formula	space group	system	method	remark	result
tetragonal SnO₂(101) with a MAX-phase Ti₂AlN(0001) overlayer	-	-	ML-r²SCAN+rVV10	this method failed a lab check	work of separation 5.80 J m-2
Cu2BeGeS4	I-4	N on S's site, in the growth that favours it most	ML-r²SCAN with HSE06 band edges	further charges may be stable	ΔH_f (E_F = E_VBM + E_g/2) 1.83 eV
cubic RbK₂CrH₆	Fm3̄m	(111) face, from the bulk band edges	ML-r²SCAN	-	IP 3.52 eV
(SiO₂)₀.₇₃₄(La₂O₃)₀.₁₄₆(Al₂O₃)₀.₁₂ glass	-	-	ML-r²SCAN	a learned potential made the glass	energy of formation -3.16 eV atom⁻¹
orthorhombic La₄N₂S₃	Pnnm	-	ML-HSE06	-	estimated band gap 2.01 eV
monoclinic Sc(NO₃)(OH)₂	P2₁	-	ML-r²SCAN+rVV10 and HSE06	-	electronic part of the relative permittivity (ε_el) 2.83
La₀.₅Y₀.₅ScO₃/Ba₀.₅Sr₀.₅Zr₀.₂₅Ti₀.₇₅O₃ on SrTiO₃(001)	-	-	an ML model of a dielectric-dependent hybrid + SOC	this method failed a lab check	ΔE_c (Ba₀.₅Sr₀.₅Zr₀.₂₅Ti₀.₇₅O₃ relative to La₀.₅Y₀.₅ScO₃) -2.85 eV
Al₂₄Ca₉Sb₂₇Se₄₀ glass (at.%)	-	-	ML-r²SCAN with HSE06's shift	a learned potential made the glass; this method failed a lab check	estimated E_Tauc 1.35 eV
GdSi on an AlN(0001) substrate	-	-	ML-r²SCAN with HSE06 band edges	this method failed a lab check; 4f levels left out	Schottky barrier Φ_n 1.94 eV
trigonal Zr₃VBeB₇	P3m1	(101̄1) face	ML-r²SCAN	-	WF 3.98 eV
Ge₅₆Sb₄₄ glass (at.%)	-	-	ML-r²SCAN	a learned potential made the glass	ε_s 29.7
rhombohedral ordered YSe₀.₂Te₀.₈	R3̄m	-	ML-r²SCAN	without LO-TO splitting	ω_max(Γ) 207 cm-1
RbZr2N3	F-43m	-	ML-HSE06	-	electronic part of the relative permittivity (ε_el) 6.33
F-43m YNiSb(110) on R-3m Ga6Se(10-11)	-	-	ML-r²SCAN+rVV10	this method failed a lab check	work of separation 1.73 J m-2
Si₀.₅₂La₀.₄₈O₀.₉₄N₀.₅₅ glass	-	-	ML-r²SCAN	a learned potential made the glass	energy of formation -2.61 eV atom⁻¹
a-HfSiO₄/crystalline RuTc interface, with 4.5 interfacial O atoms per nm²	-	-	ML-r²SCAN	a learned potential made the glass	work per unit area to separate the interface without relaxation 1.15 J m-2
film of fluorite CaF₂(110) on cubic K₂PdCl₆(111)	-	-	ML-r²SCAN+rVV10 with HSE06 band edges	-	ΔE_v (CaF₂ relative to K₂PdCl₆) -1.24 eV
cubic silver	Fm3̄m	isolated Cu solute atom	ML-r²SCAN	-	solution energy relative to the elemental solute 0.42 eV
Si₄₇P₃₂H₂₁ glass (at.%, 1.946 g/cc)	-	-	ML-r²SCAN+rVV10	a learned potential made the glass	Young's modulus 58 GPa
InGaAs (In content 75%)/In₀.₅Al₀.₅As₀.₇₅P₀.₂₅ on InP(001)	-	-	ML-HSE06 + SOC	this method failed a lab check	ΔE_v (In₀.₇₅Ga₀.₂₅As relative to In₀.₅Al₀.₅As₀.₇₅P₀.₂₅) 0.40 eV
α-In₂Se₃ monolayer (tetrahedral In down) contacted by Co(101̄0)	-	-	ML-r²SCAN+rVV10 with HSE06 band edges	this method failed a lab check	Schottky barrier Φ_n 0.20 eV
Bi₂O₃–Ta₂O₅ glass (79 mol% Bi₂O₃, 21 mol% Ta₂O₅)	-	-	ML-r²SCAN+rVV10	a learned potential made the glass	Young's modulus 51.6 GPa
hexagonal ErPdZn	P6̄2m	-	ML-r²SCAN	4f levels left out	estimated band gap 0.00 eV
tetragonal RbKS	P4/nmm	(102) face	ML-r²SCAN+rVV10	-	γ_surf 0.32 J m-2